Estimates, from a fitted model

compound | ML-estimated elastic constant C11 [gigapascals]
Ti3Sb4.87Te2.13, 149
Sm2Pb2O7, 265
Fe1.79Sm0.21O3, 301
Cr1.94Fe0.06S3, 132
RbNiI3, 27.6
Hf0.874Zr0.046S, 234
CdICl, 42.5
HoNi2B2O, 328
rubidium lithium molybdate, 48.8
Ga3Fe4F21, 72
Mo3Sb3.35S3.65, 163
Pt0.7Rh0.3, 368
FeGa2Ir3, 319
Cu0.08Au0.92, 201
LiSm2IBr6, 39.2
boron monoxide (space group P63/mmc), 295